Machine-learning estimates, not calculations

Within ML-predicted HSE06, substitutional Cd on the Si sublattice diffusing with a Si vacancy in charge state -1 in 3C-SiC is found to have a kinetic barrier to long-range diffusion of 4.28 eV.

Within estimated HSE06, P substituting for Si as a nearest neighbour of one N atom in an interstitial position in α-quartz SiO2 (remark: shallow levels aren't counted) is found to have a 0/-2 level relative to the VBM of 6.94 eV.